Approximate values: calculated results with some random noise added.

For a system consisting of a P–P defect pair (P_Si–P_Si) in zircon-type HfSiO4 (remark: some electrons of P_Si–P_Si(-4) may be the host's own; P_Si–P_Si(-4) may not be converged; some electrons of P_Si(-3) may be the host's own), the approximate HSE06 binding energy (positive if they attract) (P_Si(-3) + P_Si(-1) → P_Si–P_Si(-4)) is -0.14 eV.
If you need the top of the highest hop in which the guest moves for P-vacancy-assisted migration of P-site As in zinc-blende GaP (1+ charge state), approximate r²SCAN gives about 2.56 eV.
Here the segregation energy from the bulk for P_Si at the a-Ti0.50(Si,Ge)0.50/Si0.5Ge0.5 contact (sample 1, plane 1, site 3, neighbors: 1 Ti, 1 Ge, 2 Si) is given by approximate r2SCAN (VASP, relaxed) as -1.05 eV.
Modelling a Sn–O defect pair (Sn_Si–O_i) in α-quartz SiO2 (P3221, trigonal) with approximate HSE06, one finds that the binding energy (positive if they attract) (Sn_Si(0) + O_i(0) → Sn_Si–O_i(0)) is about -0.40 eV.
If approximate r2SCAN (VASP, relaxed) is used for S for Ge in plane 1 (site 4, with 2 Ti, 2 Ge and 1 Si as neighbours) at a contact of amorphous Ti0.33(Si,Ge)0.67 on Si0.5Ge0.5, sample 2, the resulting shift of the electron barrier is -0.28 eV.
